Surrogate-model predictions

HfZrO4 [Pc], P_Zr-V_Hf pair, an ordered alloy
functional: ML-estimated HSE06
defect-pair binding energy for P_Zr(+1) + v_Hf(-4) → P_Zr–v_Hf(-3): 1.68 eV